# Estimates from a network trained on simulations for known or invented materials (not calculations)

Q: What does ML-r2SCAN meta-GGA give for Ba2 Be1 Ca2 Mg1 O6 [Cc]?
A: The mean sound speed is 3.50 km/s.

Q: What does ML-r²SCAN+rVV10 give for Bi1 In1 Ti1 Y2 [P4/mmm]?
A: The highest plasma frequency is 1.99 eV.

Q: What does ML-r²SCAN with spin–orbit coupling give for Al2 Bi3 Ga1 S9 [P6̄2m]?
A: The r2SCAN gap with the coupling is 1.37 eV.

Q: What does ML-r2SCAN meta-GGA give for B12 Mg1 N2 [Imma] (at 300 K)?
A: The isochoric heat capacity is 2.53 MJ/(m³ K).